Surrogate-model predictions

Formula & Theory & Remark & Result \\
\hline
cubic SiGe(110) on a cubic SrS(100) substrate & surrogate r2SCAN+rVV10 & - & work of interfacial separation 0.5 J/m^2 \\
P63/m Nb3Se4(10-10) on I41/amd Sn(101) & surrogate r2SCAN+rVV10 & - & work of interfacial separation 1.23 J/m^2 \\
tetragonal BaNb7O9(001) on a cubic NiAl(111) substrate & surrogate r2SCAN+rVV10 & - & work of interfacial separation 1.49 J/m^2 \\
CsCl-type NdCd(110) on a cubic LaPd3(100) substrate & surrogate r2SCAN+rVV10 & - & work of interfacial separation 3.12 J/m^2 \\
hexagonal Tb(10-11) on a C49 ZrSi2(021) substrate & surrogate r2SCAN+rVV10 & - & work of interfacial separation 3 J/m^2 \\
bcc Cr(110) on a rhombohedral TlSbTe2(0001) substrate & surrogate r2SCAN+rVV10 & this method failed a lab check: work of separation & work of interfacial separation 1.26 J/m^2 \\
monoclinic Nb2Se(001) on a tetragonal PtS(101) substrate & surrogate r2SCAN+rVV10 & this method failed a lab check: work of separation & work of interfacial separation 1.39 J/m^2 \\
hexagonal Tb(10-10) on a cubic SrMg(100) substrate & surrogate r2SCAN+rVV10 & - & work of interfacial separation 1.76 J/m^2 \\
hexagonal Re(0001) on a hexagonal Nb2AlC(0001) substrate & surrogate r2SCAN+rVV10 & - & work of interfacial separation 5.51 J/m^2 \\
Cmcm YGe3(010) on Pm-3m ZrRu(110) & surrogate r2SCAN+rVV10 & - & work of interfacial separation 3.73 J/m^2 \\
bcc Na(110) on an orthorhombic CsS(011) substrate & surrogate r2SCAN+rVV10 & this method failed a lab check: work of separation & work of interfacial separation 0.23 J/m^2 \\
P63/mmc Ru(10-11) on Fm-3m NaCl(100) & surrogate r2SCAN+rVV10 & this method failed a lab check: work of separation & work of interfacial separation 0.52 J/m^2 \\
tetragonal MoO2(101) on a fcc Ni(111) substrate & surrogate r2SCAN+rVV10 & - & work of interfacial separation 2.16 J/m^2 \\
P63/mmc Sr(10-11) on Fm-3m ThN(100) & surrogate r2SCAN+rVV10 & - & work of interfacial separation 1.02 J/m^2 \\
C15 LuIr2(111) on a ZrSi2-type HfGe2(010) substrate & surrogate r2SCAN+rVV10 & - & work of interfacial separation 3.94 J/m^2 \\
cubic Cu3Au(111) on a cubic YIr2(111) substrate & surrogate r2SCAN+rVV10 & - & work of interfacial separation 3.29 J/m^2 \\
tetragonal SrGa4(101) on a tetragonal Bi2O2Se(112) substrate & surrogate r2SCAN+rVV10 & this method failed a lab check: work of separation & work of interfacial separation 1.39 J/m^2 \\
C15 ScNi2(110) on a cubic RbCl(100) substrate & surrogate r2SCAN+rVV10 & this method failed a lab check: work of separation & work of interfacial separation 0.64 J/m^2 \\
tetragonal Sn(100) on a hexagonal TaS2(0001) substrate & surrogate r2SCAN+rVV10 & - & work of interfacial separation 1.01 J/m^2 \\
tetragonal InBi(001) on an orthorhombic ScSi(001) substrate & surrogate r2SCAN+rVV10 & - & work of interfacial separation 0.82 J/m^2 \\
tetragonal Ba2Nb5O9(001) on a zinc-blende BeTe(110) substrate & surrogate r2SCAN+rVV10 & this method failed a lab check: work of separation & work of interfacial separation 0.74 J/m^2 \\
cubic AlAs(111)B on a rhombohedral Sr2NI(0001) substrate & surrogate r2SCAN+rVV10 & - & work of interfacial separation 0.32 J/m^2 \\
Pm-3m MgAg(100) on Pmn21 Cu2CdSiSe4(010) & surrogate r2SCAN+rVV10 & this method failed a lab check: work of separation & work of interfacial separation 0.86 J/m^2 \\
tetragonal Zr3Te(100) on a ferroelectric orthorhombic HfO2(100) substrate & surrogate r2SCAN+rVV10 & this method failed a lab check: work of separation & work of interfacial separation 1.66 J/m^2 \\
tetragonal CuMnAs(100) on a trigonal PtSe2(0001) substrate & surrogate r2SCAN+rVV10 & - & work of interfacial separation 1.09 J/m^2 \\
P63/mmc Co(10-10) on I4/mmm Bi2O2Se(101) & surrogate r2SCAN+rVV10 & this method failed a lab check: work of separation & work of interfacial separation 1.63 J/m^2 \\
MAX-phase Ti2AlN(0001) on a D03 LaMg3(111) substrate & surrogate r2SCAN+rVV10 & - & work of interfacial separation 2.79 J/m^2 \\
antifluorite Ir2P(111) on a monoclinic BiO2(111) substrate & surrogate r2SCAN+rVV10 & this method failed a lab check: work of separation & work of interfacial separation 2.65 J/m^2 \\
orthorhombic V3B4(110) on a tetragonal Zr2Ni(101) substrate & surrogate r2SCAN+rVV10 & - & work of interfacial separation 4.1 J/m^2 \\
I4/m Ti4O5(101) on P42/mnm RuO2(110) & surrogate r2SCAN+rVV10 & - & work of interfacial separation 5.01 J/m^2 \\
Hf(0001)/LiCl(110) (rock salt structure) & surrogate r2SCAN+rVV10 & this method failed a lab check: a work of adhesion's change between two substrates & work of separation (WoS) 0.79 J/m^2 \\
cubic NaCl(100) on a trigonal CaZn2P2(10-11) substrate & surrogate r2SCAN+rVV10 & - & work of interfacial separation 0.48 J/m^2 \\